# Machine-learning estimates for real and hypothetical materials

crystal	functional	interface energy [J/m²]
Nb6C5 on AlGaAs2(110)	ML-DFT (r2SCAN)	1.24
niobium nitride contact to gallium nitride (0001)	ML-DFT (r2SCAN)	0.01
HfRh contact to diamond(110)	ML-DFT (r2SCAN)	3.25
PdSn on AlAs(001)	ML-DFT (r2SCAN)	0.91
Zr₃Au contact to zinc oxide (101̄0)	ML-DFT (r2SCAN)	-3.83
PtSn contact to zinc oxide (101̄0)	ML-DFT (r2SCAN)	1.25
indium triphosphide contact to 6H-SiC(0001̄)	ML-DFT (r2SCAN)	1.64
platinum digermanide contact to F-terminated diamond(110)	ML-DFT (r2SCAN)	-3.91
LaPt₅ contact to aluminum antimonide (110)	ML-DFT (r2SCAN)	-0.26
Ni2Ge on ZnO(10-10)	ML-DFT (r2SCAN)	1.40
vanadium phosphide contact to aluminum nitride (0001̄)	ML-DFT (r2SCAN)	2.27
ScPd₃ contact to AlGaN₂(101̄0)	ML-DFT (r2SCAN)	0.95
NbPd₃ contact to silicon(111)	ML-DFT (r2SCAN)	-0.25
nickel germanide contact to aluminum nitride (0001)	ML-DFT (r2SCAN)	2.17
Pt₃Si contact to aluminum nitride (0001)	ML-DFT (r2SCAN)	1.45
hafnium disilicide contact to 6H-SiC(0001)	ML-DFT (r2SCAN)	1.74